Estimated by a model fitted to DFT

WB (001) (I4₁/amd)/ZnSb₂O₆ (100) (P4₂/mnm) by surrogate r²SCAN+rVV10 (remark: this method failed a lab check: work of separation) -> interfacial work of separation 2.04 J m-2
film of Ce (111) on TaN-terminated TaN (11−21) (ε-TaN type) by surrogate r²SCAN+rVV10 (remark: this method has passed no lab check, and failed one on pairs that react) -> interfacial work of separation 3.44 J m-2
SrO₂ (001) (I4/mmm)/Cu₂SiS₃ (010) (Cc) by surrogate r²SCAN+rVV10 -> interfacial work of separation 0.98 J m-2
I41/amd YSi2(001) on C2/m Nb6C5(021) by surrogate r²SCAN+rVV10 -> interfacial work of separation 2.53 J m-2